Predictions of a model fitted to DFT for materials that may not exist (not simulated directly)

When orthorhombic WNi₃Rh₂ (Cmmm, no. 65) is calculated with ML-r2SCAN, the electrical resistivity at 300 K is 23.9 uOhm cm.
We ran ML-r2SCAN on cubic FSn (Pm3̄m, no. 221) and found that its electrical resistivity at 300 K is 34.4 uOhm cm.
When trigonal Li₂Zr₃N₄ (P3m1, no. 156) is calculated with ML-r2SCAN, the electrical resistivity at 300 K is 49 uOhm cm.
We ran ML-r2SCAN on tetragonal Ba₂MnFe₂P₂Pt₁₀ (I4/mmm, no. 139) and found that its electrical resistivity at 300 K is 37.6 uOhm cm.